Estimates for ideal, clean interfaces

When body-centered cubic Li(111)/TiSi2(010) (Cmcm) is calculated with ML-estimated r²SCAN+rVV10, the work of separation is 2.32 J/m².

When matlockite-type PbBrF(001)/defect chalcopyrite ZnIn2Se4(001) is calculated with ML-estimated r²SCAN+rVV10, the work of separation is 0.4 J/m².

We ran ML-estimated r²SCAN+rVV10 on face-centered cubic Th(100)/α-Co2Si(100) and found that its work of separation is 4.74 J/m².

We ran ML-estimated r²SCAN+rVV10 on hexagonal ZrB2(10-11)/CsCl-type TiRe(100) and found that its work of separation is 5.66 J/m².